# Learned estimates of DFT results for known or invented materials (not simulated directly)

With ML-RPBE, we obtain for a (150)-oriented orthorhombic Cu3Ge12Ru4 surface (Cmcm, No. 63) a CO adsorption energy (RPBE) of -1.3 eV. Calculations on a (0001)-oriented trigonal Ag8ScZn3 surface (P3m1, No. 156) with an ML model of the study of adsorption in HSE06+D4 (starting from r2SCAN's structures) yield a ΔE_ads(CO) at the HSE06-D4 level of -0.6 eV. With ML-BEEF-vdW, on RPBE's structures, we obtain for a (0001)-oriented hexagonal Cu5Hf4Ru surface (P-6, No. 174) an O adsorption energy (BEEF-vdW) of -2.7 eV. Calculations on a (102)-oriented tetragonal Ba2GeMg2Si surface (P4mm, No. 99) with ML-RPBE yield a nitrogen adsorption energy calculated with the RPBE functional of -0.2 eV. With an ML model of the study of adsorption in HSE06+D4 (starting from r2SCAN's structures), we obtain for a (100)-oriented orthorhombic NiScZn2 surface (Cmcm, No. 63) a ΔE_ads(CO) at the HSE06-D4 level of -2.2 eV. With ML-RPBE, we obtain for a (201)-oriented tetragonal Co2ZnZr2 surface (P4/mbm, No. 127) a chlorine adsorption energy calculated with the RPBE functional of -2.0 eV. With an ML model of the study of adsorption in HSE06 (starting from r2SCAN's structures), we obtain for a (111)-oriented orthorhombic MgSi5 surface (Fmmm, No. 69) a HSE06 adsorption energy of OH of -1.3 eV. Calculations on a (0001)-oriented rhombohedral Al6AuSi4Sr2 surface (R-3m, No. 166) with an ML model of the study of adsorption in HSE06 (starting from r2SCAN's structures) yield a DFT-HSE06 adsorption energy of atomic hydrogen of -0.3 eV. Calculations on a (105)-oriented orthorhombic Ca2Cu3 surface (Immm, No. 71) with ML-r²SCAN yield a r²SCAN adsorption energy of F of -2.8 eV. Calculations on the (011) surface of PRhGe2 (P21/m) with an ML model of the study of adsorption in HSE06+D4 (starting from r2SCAN's structures) yield an E_ads(O) from HSE06+D4 of 0.0 eV. With an ML model of the study of adsorption in HSE06+D4 (starting from r2SCAN+rVV10's structures), we obtain for the (001) surface of Ho2Rh2SnN (Immm) a ΔE_ads(CO) at the HSE06-D4 level of -1.8 eV. Calculations on a (001)-oriented orthorhombic AlCl3 surface (Fddd, No. 70) with ML-r²SCAN yield an energy of adsorption of CO (r²SCAN meta-GGA) of -0.2 eV.